{"formula": "C₁₈H₁₈ClN₃O₄", "sg": "P1", "xc": "ML-r2SCAN+rVV10", "valence-band hole effective mass [m0]": 11.2}